Learned estimates of DFT results for possibly hypothetical materials

[ML-r2SCAN] Ru2P/In2AsP(110) interface: interface energy = 0.81 J/m²
[ML-r2SCAN] Be4B/AlGaSb2(001) interface: interface energy = 1.28 J/m²
[ML-r2SCAN] Nb2AlC/AlSb(110) interface: interface energy = 1.02 J/m²
[ML-r2SCAN] Hf5Sn3/CdS(0001) interface: interface energy = -0.66 J/m²
[ML-r2SCAN] Zr5Si3 on ZnO(000-1): interface energy = -2.88 J/m²
[ML-r2SCAN] ZrNi/AlN(0001) interface: interface energy = 1.82 J/m²
[ML-r2SCAN] WC on SiGe(001): interface energy = 2.56 J/m²
[ML-r2SCAN] V3Sn/Ge(001) interface: interface energy = 0.71 J/m²
[ML-r2SCAN] Nb/diamond(001) interface: interface energy = 3.12 J/m²
[ML-r2SCAN] ZrIr3/AlGaSb2(001) interface: interface energy = 0.62 J/m²
[ML-r2SCAN] RhSn2/N-terminated diamond(110) interface: interface energy = 5.07 J/m²
[ML-r2SCAN] Sc5Si3/Si(111) interface, with segregated H: interface energy = 0.53 J/m²
[ML-r2SCAN] TiNi/CdS(0001) interface: interface energy = -0.79 J/m²
[ML-r2SCAN] V3Pt/GaSb(110) interface: interface energy = 0.94 J/m²
[ML-r2SCAN] LuB2 on In2AsP(001): interface energy = 0.61 J/m²
[ML-r2SCAN] NbIr3 on AlGaN2(0001): interface energy = 1.93 J/m²